Provenance: each value below was estimated by a machine-learned model emulating the named method, and none was calculated or measured. Some random noise has been added.

Using ML-predicted r2SCAN+rVV10, we find that the work of separation (relaxed separated slabs minus the joined interface, per unit area, with the impurity on its preferred side) for the V(110)/Mn5Si3-type Ti5Si3(10-10) stack with F at 11.9 atoms per nm² between the layers (remark: this method has passed no lab check, and failed one on pairs that react) is 0.74 J/m2.
Property: work of separation (relaxed, with the impurity staying on whichever surface gives the lower energy); system: the Co(0001)/TaN(110) (rock salt structure) junction incorporating O at 0.60 monolayer coverage (remark: not checked against measurements); ML-predicted r2SCAN value: 0.8 J/m2.
For the Pb(001)/B-ended aluminium diboride-type NbB2(0001) interface after the addition of S at a dose of 2.0e14 cm^-2 (remark: not checked against measurements), the interfacial work of separation at the ML-predicted r2SCAN level of theory is 0.5 J/m².
The ML-predicted r2SCAN result for the interfacial work of separation of Tl(0001) deposited over an amount of F equivalent to 3/4 ML on MnP-type PtSi(011) (remark: not checked against measurements) is 0.6 J/m2.
Our ML-predicted r2SCAN estimate of the film-substrate work of separation (including relaxation, with the impurity remaining on the surface where it is more stable) for wurtzite-type BeO(11-20) covered first with C at 0.93 monolayer coverage and then with Au(111) (remark: not checked against measurements) is about 0.0 J/m2.
For TiN(001) on MoB(112) (α-MoB structure) with S at 0.39 monolayer coverage where the two meet (remark: this method has passed no lab check, and failed one on pairs that react), the relaxed separation energy per unit area at the ML-predicted r2SCAN+rVV10 level of theory is about 1.26 J/m².
The table lists the ML-predicted r2SCAN work of separation for Ti-ended Ti5Si3(0001) (Mn5Si3 structure) coated with Ag(111), with P at an areal density of 4.2 nm^-2 at the boundary (remark: not checked against measurements) as about 1.6 J/m2.
The entry for the interface between Ni(001) and HfO2(101) (tetragonal zirconia structure) containing H at a dose of 1.1e15 cm^-2 (remark: this method failed a lab check: a work of adhesion's change between two substrates) records the ML-predicted r2SCAN+rVV10 interfacial work of separation (both surfaces relaxed, impurity retained by the one that binds it more strongly) as 0.9 J/m2.
For LiAlO2(100) (γ-LiAlO2 structure) coated with Ru(0001), with 13.5 atoms/nm² of Si at the boundary (remark: not checked against measurements), the work of separation (relaxed separated slabs minus the joined interface, per unit area, with the impurity on its preferred side) at the ML-predicted r2SCAN level of theory is about 0.2 J/m².
